Values estimated by a neural network for materials that may not exist (not calculations):

Formula & Space group & Functional & Predicted VBM–CBM gap [eV] \\
\hline
Rb$_{4}$W$_{2}$I$_{5}$Cl$_{5}$O$_{2}$ & Pmc2$_{1}$, orthorhombic & ML-HSE06 & 1.65 \\